ML-HSE06 + SOC gives the In0.75Ga0.25As–Al0.4375Ga0.5625As heterointerface, pseudomorphic on GaAs(110) an estimated band gap Eg of the second layer of 1.92 eV.

ML-HSE06 + SOC predicts that the GaP0.375Sb0.625–In0.4375Ga0.5625As0.9375Sb0.0625 heterointerface, pseudomorphic on AlAs(001) has an estimated band gap Eg of the second layer of 0.637 eV.